Properties predicted by machine learning for possibly hypothetical materials:

* Hf3Ti4GeO16 (space group #13): ML-DD-r2SCANH with spin-orbit coupling estimated E_gap 5.19 eV
* S2O3 (space group #167): ML-GW (G₀W₀@r2SCAN) estimated E_gap 4.86 eV
* La2ZnNiO6 (space group C2/m): ML-HSE06 hybrid DFT estimated E_gap 2.14 eV
* GaAlSe3 (space group #36): ML-DD-r2SCANH with spin-orbit coupling estimated E_gap 2.80 eV
* NaGePO5 (space group #15): ML-DD-r2SCANH with spin-orbit coupling estimated E_gap 7.59 eV
* MoGe3P5 (space group P63/mmc): ML-HSE06 hybrid DFT estimated E_gap 0.36 eV
* NaAsSe2 (space group Cc): ML-HSE06 hybrid DFT estimated E_gap 1.68 eV
* Sn2BPS6 (space group #2): ML-HSE06 hybrid DFT estimated E_gap 2.20 eV
* Cr2NbSe6 (space group #63): ML-HSE06 hybrid DFT estimated E_gap 0.00 eV
* CuAgGa (space group P4/nmm): ML-HSE06 hybrid DFT estimated E_gap 0.00 eV
* GaHS (space group Cm): ML-HSE06 hybrid DFT estimated E_gap 3.82 eV
* GeSi2O2 (space group C2): ML-DD-r2SCANH with spin-orbit coupling estimated E_gap 2.06 eV
* K3Y3HfSe8 (space group #166): ML-HSE06 hybrid DFT estimated E_gap 2.40 eV
* SmAlSF4 (space group P21/c): ML-HSE06 hybrid DFT (remark: 4f levels left out) estimated E_gap 4.02 eV
* MgTiN2 (space group #13): ML-HSE06 hybrid DFT estimated E_gap 1.40 eV
* Cr(HF2)2 (space group Fddd): ML-HSE06 hybrid DFT estimated E_gap 5.24 eV
* Bi2ZnO4 (space group #68): ML-HSE06 hybrid DFT estimated E_gap 2.63 eV
* double perovskite Sr2MoTiO6 (space group #225): ML-HSE06 hybrid DFT estimated E_gap 0.30 eV
* KAgAl2Br8 (space group #147): ML-HSE06 hybrid DFT estimated E_gap 4.52 eV
* MgZr2Se3 (space group #62): ML-HSE06 hybrid DFT estimated E_gap 0.00 eV
* Li3Ta2NbCu6S12 (space group R32): an ML model of an optimally tuned hybrid with spin-orbit coupling estimated E_gap 3.18 eV
* H13C8N2 (space group #4): ML-HSE06 hybrid DFT estimated E_gap 4.00 eV
* Na3AlTe3 (space group #62): ML-HSE06 hybrid DFT estimated E_gap 2.74 eV
* BiAlSe3 (space group #36): ML-HSE06 hybrid DFT estimated E_gap 2.11 eV